According to ML-r2SCAN+rVV10, CuPu3O7 (P21) has a B0 of 152 GPa.
According to ML-r²SCAN, Ni4AgZn5 (P4/mmm) has a B0 of 151 GPa.